Estimates, from a fitted model

Columns: ML-estimated atomic volume [Å^3]; ML-estimated Debye temperature Θ_D [kelvin]; ML-estimated temperature of fusion [K]
MoAl2Cl8, 27 176 494
GdTaGe, 21 257 2147
SmRu, 21 214 1586
VAu, 15.2 283 1684
La3Cr3Se7O12F4, 16.0 289 1238
BaLaFe2O5, 13.5 406 1774
SiP2Se6, 27 158 701
Ti13H5N2O2, 11.3 565 1782
KTa(SiO3)3, 14.2 476 1681
BaMg3ScGaO7, 12.3 527 2072
SmAl2IO4 [P4/mmm, #123], 15.5 385 1931
AgMo2As3O13, 13.4 332 959
Rb2SrSe2, 38 169 1254
AlH10BrO2, 12.6 244 325
Cs4EuMo4W2O21, 18.1 242 1217
BaTePd5, 19.4 225 1470
Na3Gd(VO4)2, 14.1 381 1386
La6Cd11Au, 27 193 1163
Ba2CrO2F3, 16.2 316 1724
SeH2NF5, 12.1 214 317
SbAsS4 [P-1, #2], 24 204 706
Ba2Nd2Au2SO7, 17.5 257 1561
Cs2VAgO4, 21 187 1096
NiTi6ON2H4Cl2, 11.1 497 1520